Estimated by a model fitted to DFT

| crystal | theory | remark | work of separation W$_{sep}$ [J/m2] |
|---|---|---|---|
| hexagonal Na3P(10-10) deposited on rhombohedral LiCoO2(0001) | ML-estimated r²SCAN+rVV10 | - | 0.93 |
| Ba$_{2}$ZrS$_{4}$(001) covered by VTc(110) | ML-estimated r²SCAN+rVV10 | this method failed a lab check: work of separation | 1.75 |
| Fd-3m MgSc2S4(110) on P-62m NaO(10-10) | ML-estimated r²SCAN+rVV10 | - | 1.35 |
| Sr(10-10) covered by MoSi$_{2}$(101) | ML-estimated r²SCAN+rVV10 | - | 2.1 |
| CdSnP$_{2}$(110) covered by Zr$_{5}$Te$_{6}$(10-11) | ML-estimated r²SCAN+rVV10 | this method failed a lab check: work of separation | 0.9 |
| AlB2-type YSi$_{2}$(10-10) covered by Mn$_{5}$Ge$_{3}$(10-10) | ML-estimated r²SCAN+rVV10 | - | 2.12 |
| BaMg$_{2}$Sb$_{2}$(0001) covered by Hf(0001) | ML-estimated r²SCAN+rVV10 | this method failed a lab check: work of separation | 1.65 |
| P-3m1 TiTe2(0001) on I-42d CuGaS2(110) | ML-estimated r²SCAN+rVV10 | this method failed a lab check: work of separation | 0.23 |